At the ML-r²SCAN level, In3Y30Te2S36 in P4_2mc, #105 shows a shear modulus of elasticity of 39.7 GPa. According to ML-r2SCAN+rVV10, Sc(0001) on Nb2O5(111) (B-type pentoxide structure) (remark: this method failed a lab check) has a W_sep of 3.92 J m⁻².